ML estimates for possibly hypothetical materials:

Q: What does ML-r²SCAN+rVV10 with HSE06 band edges give for a V_Se center in Ag1 In1 Se1 Te1 (space group Cc) (under the most favorable growth conditions for the defect) (remark: further charges may be stable)?
A: The formation energy E_f of the defect with charge -1 for a Fermi level at the top of the valence band is 2.5 eV.

Q: What does ML-r²SCAN with HSE06 band edges give for a N_S center in Ni3 S8 Ta2 (space group Pbam) (under the most favorable growth conditions for the defect) (remark: further charges may be stable)?
A: The formation energy E_f of the defect with charge -1 for a Fermi level at the top of the valence band is 3.1 eV.

Q: What does ML-r²SCAN+rVV10 with HSE06 band edges give for a Ge_Sb center in Mg1 Sb2 Sn1 (space group I-42d) (under the most favorable growth conditions for the defect) (remark: further charges may be stable)?
A: The formation energy E_f of the defect with charge -1 for a Fermi level at the top of the valence band is 1.4 eV.

Task: estimate the ML-r²SCAN+rVV10 with HSE06 band edges result for a V_Na center in Ce1 Na3 Pu2 S6 (space group C2/m) (under the most favorable growth conditions for the defect) (remark: further charges may be stable).
Answer: formation energy E_f of the defect with charge -1 for a Fermi level at the top of the valence band 1.3 eV

Task: estimate the ML-r²SCAN+rVV10 with HSE06 band edges result for a C_Se center in ε-GaSe (under the most favorable growth conditions for the defect) (remark: further charges may be stable).
Answer: formation energy E_f of the defect with charge -1 for a Fermi level at the top of the valence band 3.5 eV

Task: estimate the ML-r²SCAN with HSE06 band edges result for an O_i center in Bi2 F2 O9 Rb2 Se3 (space group Cm) (under the most favorable growth conditions for the defect) (remark: further charges may be stable).
Answer: formation energy E_f of the defect with charge -1 for a Fermi level at the top of the valence band 3.8 eV

Task: estimate the ML-r²SCAN+rVV10 with HSE06 band edges result for Cl on S's site in Ba2TiS4 (space group P21/m) (in the growth that favours it most) (remark: further charges may be stable).
Answer: formation energy E_f of the defect with charge -1 for a Fermi level at the top of the valence band 5.1 eV

Task: estimate the ML-r²SCAN with HSE06 band edges result for an As_Se center in Rh1 Sb1 Se1 (space group P213) (under the most favorable growth conditions for the defect) (remark: further charges may be stable).
Answer: formation energy E_f of the defect with charge -1 for a Fermi level at the top of the valence band 1.0 eV

Q: What does ML-r²SCAN+rVV10 with HSE06 band edges give for a H_i center in Ag1 Rb1 Se4 (space group P212121) (under the most favorable growth conditions for the defect) (remark: further charges may be stable)?
A: The formation energy E_f of the defect with charge -1 for a Fermi level at the top of the valence band is 2.3 eV.

Task: estimate the ML-r²SCAN with HSE06 band edges result for a N_S center in B1 Cd1 S2 (space group P1) (under the most favorable growth conditions for the defect) (remark: further charges may be stable).
Answer: formation energy E_f of the defect with charge -1 for a Fermi level at the top of the valence band 3.2 eV

Q: What does ML-r²SCAN+rVV10 with HSE06 band edges give for Ti on Ac's site in AcCl3 (space group P63/m) (in the growth that favours it most) (remark: further charges may be stable)?
A: The formation energy E_f of the defect with charge -1 for a Fermi level at the top of the valence band is 5.8 eV.

Q: What does ML-r²SCAN with HSE06 band edges give for a H_i center in Ca1 Ge1 Mg1 (space group Pnma) (under the most favorable growth conditions for the defect) (remark: further charges may be stable)?
A: The formation energy E_f of the defect with charge -1 for a Fermi level at the top of the valence band is 0.7 eV.

Task: estimate the ML-r²SCAN with HSE06 band edges result for a Mg_Ga center in Ga8 Ge4 S1 Se3 (space group I-42d) (under the most favorable growth conditions for the defect) (remark: further charges may be stable).
Answer: formation energy E_f of the defect with charge -1 for a Fermi level at the top of the valence band 2.1 eV

Task: estimate the ML-r²SCAN+rVV10 with HSE06 band edges result for Fe vacancy in K2InFeSb2S7 (space group P21) (in the growth that favours it most) (remark: further charges may be stable).
Answer: formation energy E_f of the defect with charge -1 for a Fermi level at the top of the valence band 2.5 eV

Task: estimate the ML-r²SCAN with HSE06 band edges result for a Be_B center in B5 Na1 O9 Pb1 (space group P21/c) (under the most favorable growth conditions for the defect) (remark: further charges may be stable).
Answer: formation energy E_f of the defect with charge -1 for a Fermi level at the top of the valence band 3.2 eV

Task: estimate the ML-r²SCAN+rVV10 with HSE06 band edges result for a Co_Ca center in Ca1 Sr3 Te4 (space group Cmcm) (under the most favorable growth conditions for the defect) (remark: further charges may be stable).
Answer: formation energy E_f of the defect with charge -1 for a Fermi level at the top of the valence band 2.8 eV

Q: What does ML-r²SCAN with HSE06 band edges give for a Co_Mg center in Ge1 Mg2 (space group Fm-3m) (under the most favorable growth conditions for the defect) (remark: further charges may be stable)?
A: The formation energy E_f of the defect with charge -1 for a Fermi level at the top of the valence band is 1.8 eV.

Task: estimate the ML-r²SCAN with HSE06 band edges result for a Sm_Cd center in Cd1 Fe1 S2 (space group Pna21) (under the most favorable growth conditions for the defect) (remark: further charges may be stable).
Answer: formation energy E_f of the defect with charge -1 for a Fermi level at the top of the valence band 4.4 eV

Task: estimate the ML-r²SCAN with HSE06 band edges result for Sr vacancy in Sr2NiWO6 (space group P21/c) (in the growth that favours it most) (remark: further charges may be stable).
Answer: formation energy E_f of the defect with charge -1 for a Fermi level at the top of the valence band 4.5 eV

Task: estimate the ML-r²SCAN with HSE06 band edges result for a P_i center in Ag1 Na2 P1 (space group Cmcm) (under the most favorable growth conditions for the defect) (remark: further charges may be stable).
Answer: formation energy E_f of the defect with charge -1 for a Fermi level at the top of the valence band 2.8 eV

Q: What does ML-r²SCAN with HSE06 band edges give for a Sb_Sc center in O4 Sb1 Sc1 (space group C2/c) (under the most favorable growth conditions for the defect) (remark: further charges may be stable)?
A: The formation energy E_f of the defect with charge -1 for a Fermi level at the top of the valence band is 5.0 eV.

Q: What does ML-r²SCAN+rVV10 with HSE06 band edges give for a S_Sm center in Cu1 S3 Sm1 Sr1 (space group Pnma) (under the most favorable growth conditions for the defect) (remark: further charges may be stable)?
A: The formation energy E_f of the defect with charge -1 for a Fermi level at the top of the valence band is 3.2 eV.

Task: estimate the ML-r²SCAN with HSE06 band edges result for F on Se's site in RbLiHgSe2 (space group C2) (in the growth that favours it most) (remark: further charges may be stable).
Answer: formation energy E_f of the defect with charge -1 for a Fermi level at the top of the valence band 3.0 eV

Q: What does ML-r²SCAN with HSE06 band edges give for a V_Pd center in As4 Pd1 Se8 Tl2 (space group Cm) (under the most favorable growth conditions for the defect) (remark: further charges may be stable)?
A: The formation energy E_f of the defect with charge -1 for a Fermi level at the top of the valence band is 1.6 eV.

Q: What does ML-r²SCAN with HSE06 band edges give for a Hf_O center in Hf5 O13 Sc2 (space group P-1) (under the most favorable growth conditions for the defect) (remark: further charges may be stable)?
A: The formation energy E_f of the defect with charge -1 for a Fermi level at the top of the valence band is 9.6 eV.

Q: What does ML-r²SCAN with HSE06 band edges give for a Ni_Zn center in Ag1 Ga1 O4 Zn2 (space group I-42m) (under the most favorable growth conditions for the defect) (remark: further charges may be stable)?
A: The formation energy E_f of the defect with charge -1 for a Fermi level at the top of the valence band is 2.9 eV.

Q: What does ML-r²SCAN+rVV10 with HSE06 band edges give for an Al_Ge center in Ge1 S3 Si1 (space group P21/c) (under the most favorable growth conditions for the defect) (remark: further charges may be stable)?
A: The formation energy E_f of the defect with charge -1 for a Fermi level at the top of the valence band is 3.6 eV.

Q: What does ML-r²SCAN+rVV10 with HSE06 band edges give for a S_Te center in Cs2 Te3 (space group Cmc21) (under the most favorable growth conditions for the defect) (remark: further charges may be stable)?
A: The formation energy E_f of the defect with charge -1 for a Fermi level at the top of the valence band is 1.6 eV.

Q: What does ML-r²SCAN+rVV10 with HSE06 band edges give for a Tb_Ba center in Ba2 Bi1 In1 S5 (space group Cmc21) (under the most favorable growth conditions for the defect) (remark: further charges may be stable)?
A: The formation energy E_f of the defect with charge -1 for a Fermi level at the top of the valence band is 3.8 eV.

Q: What does ML-r²SCAN with HSE06 band edges give for a H_i center in P2 S6 Zn1 (space group C2/c) (under the most favorable growth conditions for the defect) (remark: further charges may be stable)?
A: The formation energy E_f of the defect with charge -1 for a Fermi level at the top of the valence band is 3.1 eV.

Task: estimate the ML-r²SCAN+rVV10 with HSE06 band edges result for a V_Cu center in kesterite AgCuZnSnSe4 (under the most favorable growth conditions for the defect) (remark: further charges may be stable).
Answer: formation energy E_f of the defect with charge -1 for a Fermi level at the top of the valence band 0.7 eV

Q: What does ML-r²SCAN+rVV10 with HSE06 band edges give for Ga vacancy in Tb4GaSbS9 (space group Aea2) (in the growth that favours it most) (remark: further charges may be stable)?
A: The formation energy E_f of the defect with charge -1 for a Fermi level at the top of the valence band is 3.4 eV.